Within ML-r2SCAN with HSE06's shift, amorphous La0.71Bi0.21Ge0.08O1.54 (remark: a learned potential made the glass; this method failed a lab check) is found to have a predicted Tauc gap of 3.66 eV. Within ML-r2SCAN, orthorhombic Y2Sc2MnFeC4 (Cmc21) is found to have a bulk modulus of 122 GPa. Within ML-r2SCAN with HSE06 band edges, an O self-interstitial (O_i) in orthorhombic Ti3Sn7O20 (Cmmm) (at the allowed chemical potentials that minimize its formation energy) (remark: further charges may be stable) is found to have a formation energy with Fermi level in mid gap of 3.30 eV. Within ML-r2SCAN+rVV10 with HSE06 band edges, Fm-3m ZrN(100) on F-43m Li2AgSb(110) (remark: this method failed a lab check) is found to have an electron barrier of 0.80 eV.